Surrogate-model predictions

When LaNi2(111)/KErS2(10-14) is calculated with ML-estimated r2SCAN+rVV10 (remark: this method failed a lab check: work of separation), the ideal work of separation is 1.3 J/m^2. When Cu2O(111)/Na3Sb(0001) is calculated with ML-estimated r2SCAN+rVV10, the ideal work of separation is 1.1 J/m^2. When Fd-3m LiGa(111) on Cmcm NaAlF4(010) is calculated with ML-estimated r2SCAN+rVV10 (remark: this method failed a lab check: work of separation), the ideal work of separation is 0.5 J/m^2. When Sr3P2O8(01-12)/YN(100) is calculated with ML-estimated r2SCAN+rVV10, the ideal work of separation is 0.9 J/m^2. When Ti5Te4(110)/AgInSe2(110) is calculated with ML-estimated r2SCAN+rVV10 (remark: this method failed a lab check: work of separation), the ideal work of separation is 0.6 J/m^2. We ran ML-estimated r2SCAN+rVV10 on YNi2(111)/cubic ZrO2(111) (remark: this method failed a lab check: work of separation) and found that its ideal work of separation is 2 J/m^2. We ran ML-estimated r2SCAN+rVV10 on P21/m MoTe2(001) on P6/mmm LaGa2(10-12) and found that its ideal work of separation is 1.1 J/m^2. We ran ML-estimated r2SCAN+rVV10 on Pt(100)/TaRuSb(110) (remark: this method failed a lab check: work of separation) and found that its ideal work of separation is 4.4 J/m^2.